Estimates for ideal, clean interfaces

Compound	Method	Remark	Work of separation [J/m²]
P6/mmm MgB2(10-10) on R-3m Bi(01-12)	ML-estimated r²SCAN+rVV10	-	1.2
film of CuAl(001) on Pd<sub>2</sub>B(010)	ML-estimated r²SCAN+rVV10	-	2.79
film of cubic ZrO<sub>2</sub>(111) on K<sub>3</sub>Sb(10-10)	ML-estimated r²SCAN+rVV10	-	0.43
film of BaNb<sub>4</sub>O<sub>6</sub>(001) on NiCl<sub>2</sub>(0001)	ML-estimated r²SCAN+rVV10	this method failed a lab check: work of separation	0.65